Surrogate-model predictions

[ML-predicted r²SCAN+rVV10] Pm-3m NbRh3(110)/Fm-3m KF(100) junction (remark: this method failed a lab check: work of separation): interfacial work of separation = 0.87 J/m^2
[ML-predicted r²SCAN+rVV10] I4/mmm Pa(110)/P-3m1 ZrS2(0001) junction (remark: this method failed a lab check: work of separation): interfacial work of separation = 2.19 J/m^2
[ML-predicted r²SCAN+rVV10] Pmmn Cu3Al(021) on C2/m As2Te3(100) (remark: this method failed a lab check: work of separation): interfacial work of separation = 1.13 J/m^2
[ML-predicted r²SCAN+rVV10] Fm-3m Ca(110)/Pm-3m NiAl(110) junction: interfacial work of separation = 1.8 J/m^2
[ML-predicted r²SCAN+rVV10] Fm-3m YN(100)/Ibam Ba2ZnSb2(010) junction: interfacial work of separation = 0.55 J/m^2
[ML-predicted r²SCAN+rVV10] C2/c NdNbO4(010) on P63/mmc MoTe2(0001): interfacial work of separation = 0.3 J/m^2
[ML-predicted r²SCAN+rVV10] Pm-3m ScPd3(111)/Fm-3m Pb(111) junction: interfacial work of separation = 2.19 J/m^2
[ML-predicted r²SCAN+rVV10] R-3m RbErO2(10-14)/I4_1/a SrWO4(112) junction: interfacial work of separation = 0.88 J/m^2
[ML-predicted r²SCAN+rVV10] Cmcm HfGe2(021)/F-43m AlSb(110) junction (remark: this method failed a lab check: work of separation): interfacial work of separation = 1.02 J/m^2
[ML-predicted r²SCAN+rVV10] P6_3/mmc InGaO3(10-12)/Fm-3m Tl2PtCl6(100) junction: interfacial work of separation = 0.41 J/m^2
[ML-predicted r²SCAN+rVV10] Pcca BiGaO3(010)/Pmc2_1 AlGaN2(100) [wurtzite (11-20)] junction: interfacial work of separation = 1.53 J/m^2
[ML-predicted r²SCAN+rVV10] Pm-3m KZnF3(100)/P-3m1 Sm2O2Se(01-11) junction: interfacial work of separation = 1.01 J/m^2
[ML-predicted r²SCAN+rVV10] Pbcn Mo2C(010)/P-31m Ta2N(10-10) junction: interfacial work of separation = 6.82 J/m^2
[ML-predicted r²SCAN+rVV10] P4/mmm MnPd(110)/I-42d AgGaS2(110) junction (remark: this method failed a lab check: work of separation): interfacial work of separation = 1.5 J/m^2
[ML-predicted r²SCAN+rVV10] W2B(101) (CuAl2 type) with a Pd(001) overlayer (remark: this method has passed no lab check, and failed one on pairs that react): interfacial work of separation = 5.09 J/m^2
[ML-predicted r²SCAN+rVV10] P2_1/c MoO2(10-1)/P3_121 AlPO4(10-10) junction (remark: this method failed a lab check: work of separation): interfacial work of separation = 1.31 J/m^2
[ML-predicted r²SCAN+rVV10] P213 CoSi(110) on Im-3m W(100): interfacial work of separation = 5 J/m^2
[ML-predicted r²SCAN+rVV10] I4_1/a BaMoO4(112)/I222 Ag2BaSnS4(100) junction: interfacial work of separation = 0.76 J/m^2
[ML-predicted r²SCAN+rVV10] Im-3m Cr(100)/P4_2/mnm SnO2(110) junction (remark: this method failed a lab check: work of separation): interfacial work of separation = 2.43 J/m^2
[ML-predicted r²SCAN+rVV10] P4/mmm K2PdCl4(001) on Fm-3m NaH(100): interfacial work of separation = 0.23 J/m^2
[ML-predicted r²SCAN+rVV10] I4/mcm W2B(001)/Pm-3m CsCl(100) junction (remark: this method failed a lab check: work of separation): interfacial work of separation = 0.91 J/m^2
[ML-predicted r²SCAN+rVV10] Ce(001) on ZrC(001) (rock salt structure) (remark: this method has passed no lab check, and failed one on pairs that react): interfacial work of separation = 2.31 J/m^2
[ML-predicted r²SCAN+rVV10] P6_3/mmc Ti2AlC(0001)/Fm-3m Yb(110) junction: interfacial work of separation = 2 J/m^2
[ML-predicted r²SCAN+rVV10] R-3m LiCoO2(0001)/C2/c BiO2(001) junction: interfacial work of separation = 1.79 J/m^2